Values estimated by a neural network (not simulated directly).

compound & space group & theory & effective mass of a hole (m*$_h$) [mₑ] \\
\hline
Fr$_2$PtS$_2$ & Immm, #71 & ML-r²SCAN+rVV10 & 1.14 \\